ML-r2SCAN gives the LaPd₅–InGaAs₂(001) interface an interface energy of -0.17 J/m².
ML-r2SCAN gives Hf2Cu on Ge(111) an interface energy of -0.28 J/m².
ML-r2SCAN predicts that Sc3CoC4 on In2AsP(001) has an interface energy of -0.40 J/m².
ML-r2SCAN gives the Zn–ZnO(101̄0) interface an interface energy of 0.80 J/m².
ML-r2SCAN gives W5Si3 on Si(111), with segregated As an interface energy of 1.28 J/m².
ML-r2SCAN gives the V₂AlC–BAs(001) interface an interface energy of 0.96 J/m².
ML-r2SCAN predicts that the PdGe–ZnS(110) interface has an interface energy of 1.18 J/m².
ML-r2SCAN predicts that the WN–β-Ga₂O₃(2̄01) interface has an interface energy of -1.16 J/m².
ML-r2SCAN predicts that the HfGa₃–Si(111) interface has an interface energy of 1.02 J/m².
ML-r2SCAN predicts that the Zr₃Au–AlP(001) interface has an interface energy of -0.05 J/m².
ML-r2SCAN gives ZrGa on Ga2AsP(001) an interface energy of 0.03 J/m².
ML-r2SCAN predicts that the Pt₂Si–CdSe(0001) interface has an interface energy of 1.08 J/m².